# Values estimated by a neural network (not first-principles results)

Task: estimate the ML-DD-RSH-CAM with spin-orbit coupling result for Zn₂Ge₃ in P-4c2, tetragonal.
Answer: estimated band gap Eg 0.6 eV

Q: What does ML-r2SCAN+rVV10 give for a Ta (110) coating on W₅Si₃ (101) (remark: this method failed a lab check)?
A: The ideal work of separation is 4.9 J/m2.